Values estimated by a neural network:

According to ML-HSE06 hybrid DFT, hexagonal Te2Sn (P63/mmc) has a predicted electronic band gap of 0.00 eV.
According to ML-G0W0 with spin-orbit coupling, AgCd2InSe4 (I-42m) has a predicted electronic band gap of 1.20 eV.
According to ML-evGW0, monoclinic CsLa2AgSe4 (C2/m) has a predicted electronic band gap of 2.84 eV.
According to ML-DD-r2SCANH with spin-orbit coupling, monoclinic Gd3Au5O12 (C2/c) has a predicted electronic band gap of 3.27 eV.
At the ML-HSE06 hybrid DFT level, AlVMoO4 (Imma) shows a predicted electronic band gap of 2.07 eV.
At the ML-DD-r2SCANH with spin-orbit coupling level, tetragonal ordered AgOBr0.5Cl0.5 (P4mm) shows a predicted electronic band gap of 1.87 eV.
At the ML-HSE06 hybrid DFT level, rhombohedral Cr16Zr15YO56 (R-3m) shows a predicted electronic band gap of 3.25 eV.
At the ML-HSE06 hybrid DFT level, tetragonal CuZn2AlS4 (I-42m) shows a predicted electronic band gap of 3.12 eV.
At the ML-DD-r2SCANH with spin-orbit coupling level, hexagonal Zr21Ta2C10O5 (P-62m) shows a predicted electronic band gap of 0.37 eV.
According to ML-HSE06 hybrid DFT, tetragonal Mg5Fe3H20 (I-4) has a predicted electronic band gap of 3.76 eV.
According to ML-HSE06 hybrid DFT, CuSn2Bi3Mo2O13 (P21/c) has a predicted electronic band gap of 1.51 eV.
At the ML-HSE06 hybrid DFT level, Zr3TeCl7 (P-3m1) shows a predicted electronic band gap of 1.06 eV.
According to ML-HSE06 hybrid DFT, tetragonal CsZnBr3 (P-4m2) has a predicted electronic band gap of 4.41 eV.
At the ML-HSE06 hybrid DFT level, triclinic C15H15NO6S (P-1) shows a predicted electronic band gap of 3.55 eV.
According to ML-HSE06 hybrid DFT, tetragonal La5V12Al14 (P-4m2) has a predicted electronic band gap of 0.00 eV.
According to ML-HSE06 hybrid DFT, monoclinic CaSiAs2S6 (Cm) has a predicted electronic band gap of 2.69 eV.
At the ML-HSE06 hybrid DFT level, YCu4Co3O12 (Im-3) shows a predicted electronic band gap of 1.86 eV.
At the ML-DD-r2SCANH with spin-orbit coupling level, triclinic Ba3Ra6V4As2Se12O12 (P-1) shows a predicted electronic band gap of 2.75 eV.
At the ML-HSE06 hybrid DFT level, Ca7Pt24GeO48 (Imm2) shows a predicted electronic band gap of 0.37 eV.
At the ML-HSE06 hybrid DFT level, ThZr2F12 (C2/m) shows a predicted electronic band gap of 8.00 eV.
According to ML-HSE06 hybrid DFT, monoclinic Rb3LaSc2Se6 (P2) has a predicted electronic band gap of 2.50 eV.
At the ML-HSE06 hybrid DFT level, monoclinic CsTcBr6 (C2/c) shows a predicted electronic band gap of 0.17 eV.
According to ML-HSE06 hybrid DFT, monoclinic Fe3Y2NbN6 (C2/m) has a predicted electronic band gap of 0.04 eV.
According to ML-HSE06 hybrid DFT, tetragonal CsAgI2 (I4/mcm) has a predicted electronic band gap of 3.53 eV.
According to ML-HSE06 hybrid DFT, tetragonal PaCu2Ga2 (I4/mmm) has a predicted electronic band gap of 0.00 eV.
At the ML-DD-r2SCANH with spin-orbit coupling level, tetragonal BaAgCuSiSe4 (I-4) shows a predicted electronic band gap of 1.76 eV.
According to ML-HSE06 hybrid DFT, triclinic Ca2PbTiSi2O10 (P-1) has a predicted electronic band gap of 3.91 eV.
At the ML-HSE06 hybrid DFT level, K2HgCl4 (Cmmm) shows a predicted electronic band gap of 3.92 eV.
According to ML-HSE06 hybrid DFT, Nd4AsTe3 (C2/m) (remark: 4f levels left out) has a predicted electronic band gap of 0.00 eV.
According to ML-HSE06 hybrid DFT, monoclinic Na2NdFeO4 (P2/m) (remark: 4f levels left out) has a predicted electronic band gap of 3.42 eV.
At the ML-HSE06 hybrid DFT level, YAsOP2 (P4/nmm) shows a predicted electronic band gap of 0.00 eV.
At the ML-DD-r2SCANH with spin-orbit coupling level, orthorhombic Ag2GeTeS2 (Cmc21) shows a predicted electronic band gap of 1.41 eV.